| Formula | Space group | Method | Remark | Estimated energy band gap [eV] |
|---|---|---|---|---|
| tetragonal Cr4O3 | P4/m, tetragonal | ML-DFT-r2SCAN | - | 0.0 |
| tetragonal MnNi4Zn2Sn | P4/nmm, tetragonal | ML-DFT-r2SCAN | - | 0.0 |
| monoclinic C8H13NO3S | P21, monoclinic | ML-r2SCAN+rVV10 | - | 4.8 |
| tetragonal Ag2Ca2GeO5 | P-4, tetragonal | ML-r2SCAN+rVV10 | - | 0.9 |
| MgAuPS4 | I-4 | ML-r2SCAN+rVV10 | - | 2.3 |
| orthorhombic Hf3Cu3In2Sb | Imm2, orthorhombic | ML-DFT-PBEsol | - | 0.0 |
| SrPrCo4P4 | P4/mmm | ML-DFT-r2SCAN | 4f levels left out | 0.0 |
| hexagonal Zr3SiN2 | P63/mmc, hexagonal | ML-DFT-r2SCAN | - | 0.0 |
| rhombohedral MgTaO3 | R3c, rhombohedral | ML-r2SCANh | - | 1.0 |
| ThMn2Fe2 | C2/m | ML-DFT-r2SCAN | - | 0.0 |
| triclinic BaAl2GeS6 | P1, triclinic | ML-DFT-r2SCAN | - | 3.2 |
| tetragonal Cr9Ga2Cu6Te24 | P-42m, tetragonal | ML-r2SCAN+rVV10 | - | 0.0 |